A fitted model's guesses for known or invented materials:

We ran ML-r²SCAN+rVV10 with HSE06 band edges on the V_Li defect in ordered Cs0.5Li0.5LaS2 [#63] (remark: further charges may be stable) and found that its transition level above valence band (0/-1) is 0.7 eV.
We ran ML-r²SCAN with HSE06 band edges on the Mo_As defect in Sr3Mg2Li2As4 [#164] (remark: further charges may be stable) and found that its transition level above valence band (0/-1) is 1.0 eV.